At 300 K, BaCu4O7 has an ML-estimated shear modulus G of 15.3 GPa.